At the ML-r²SCAN with hybrid band edges level, a film of Ga0.6Hf0.4O1.7 on ML WS2 (remark: a learned potential made the glass; this method failed a lab check) shows a CBO (Ga0.6Hf0.4O1.7 minus WS2) of 0.7 eV.
According to ML-r²SCAN with hybrid band edges, a film of Hf0.6Al0.4O1.54N0.17 on 4H-SiC (remark: a learned potential made the glass; this method failed a lab check) has a CBO (Hf0.6Al0.4O1.54N0.17 minus 4H-SiC) of 0.8 eV.
According to ML-r²SCAN with hybrid band edges, a film of Mg0.7Ga0.3O1.15 on 4H-SiC (remark: a learned potential made the glass; this method failed a lab check) has a CBO (Mg0.7Ga0.3O1.15 minus 4H-SiC) of -0.5 eV.
According to ML-r²SCAN with hybrid band edges, a film of Ge0.6Ga0.4O1.8 on GaN (remark: a learned potential made the glass; this method failed a lab check) has a CBO (Ge0.6Ga0.4O1.8 minus GaN) of 0.8 eV.